A fitted model's guesses for materials that may not exist (not simulated directly).

Ti4SnC2Bi [P-6m2] | ML-r²SCAN | R(450 nm) 45 %
K4In6Ga4Ag6Se15O5 [P1] | ML-r²SCAN | frequency of the highest polar LO mode 635 cm⁻¹
amorphous Zn32Sn26Mg25In17 oxide | ML-r2SCAN+rVV10 (remark: a learned potential made the glass) | average cation coordination 5.1
Ba2AsNb4Si9 [C2/m] | ML-r²SCAN | min. plasma freq. 1.7 eV